ML estimates for materials that may not exist (not simulated directly):

LaTa3O9 (C2/m), Au on O's site / ML-r²SCAN with HSE06 band edges (remark: further charges may be stable) / donor level (0/1+) above Ev: 2.9 eV
ZnIn2TeSe3 (P1), Er on Zn's site / ML-r²SCAN+rVV10 with HSE06 band edges (remark: further charges may be stable; 4f levels left out) / donor level (0/1+) above Ev: 1.6 eV
YOF (P2₁/c, No. 14), Vac(F) defect / ML-HSE06 (remark: further charges may be stable) / donor level (0/1+) above Ev: 4.4 eV
La₄N₂Te₃ (C2/m, No. 12), Nᵢ defect / ML-HSE06 (remark: further charges may be stable) / donor level (0/1+) above Ev: 0.9 eV